Estimates, from a fitted model

For each compound: ML-estimated atomic volume [Å³]; ML-estimated Young's modulus E [GPa]; ML-estimated modulus of compression [GPa]
EuIrIn4Si2: 21.9 99 84
Au$_5$Fe$_2$F$_{21}$: 14.25 34.3 23.1
WCuCa$_2$O$_6$: 11.61 169 141
AgMnAs: 17.87 73 69
Mn2InIrO6: 11.09 168 186
SnTe$_{0.8}$Se$_{0.2}$: 30.8 59 40.7
ZnKH$_3$N$_2$: 12.64 44.6 28.4
YNd$_3$B$_4$O$_{12}$: 11.85 145 140